Estimated by a model fitted to DFT

## 3C-SiC, W on Si's site next to a vacancy of C
surrogate HSE06 results
remark: shallow levels aren't counted
position of the +1/0 level above the VBM: 1.58 eV

## Al2O3, -2 state of Se on O moving with a neighbouring V_O, θ-phase
surrogate r2SCAN results
migration barrier: 4.54 eV

## monoclinic HfO2 (P21/c), single P atom replacing O adjacent to Ti at a site normally held by Hf
ML-estimated HSE06 results
energy gain upon P_O(+7) + Ti_Hf(0) → P_O–Ti_Hf(+7): 1.13 eV

## ZrO2, mobile interstitial Cr with charge +2, monoclinic
surrogate r2SCAN results
migration enthalpy: 2.65 eV

## Si (Fd-3m), mobile interstitial Co with charge +3, diamond-cubic
ML-r2SCAN results
migration enthalpy: 1.01 eV

## wurtzite ZnO, As on Zn's site next to a vacancy of Zn
ML-estimated HSE06 results
remark: shallow levels aren't counted
(+2/+1) level measured from the valence band maximum: 0.15 eV

## wurtzite AlN, substitutional Se on the N site directly beside the V_Al defect
ML-estimated HSE06 results
binding energy (positive if they attract) (between neutral defects): 6.75 eV

## beta-Ga2O3 (C2/m), nearest-neighbour configuration of La substituting for Ga and a single Ga vacancy
ML-predicted HSE06 results
stabilization energy of the pair in La_Ga(0) + v_Ga(+1) → La_Ga–v_Ga(+1): 0.94 eV

## wurtzite GaN, nearest-neighbour configuration of Te on the N sublattice and a single Hf atom replacing Ga
surrogate HSE06 results
charge-conserving binding energy for Hf_Ga(+1) + Te_N(+1) → Hf_Ga–Te_N(+2): -0.57 eV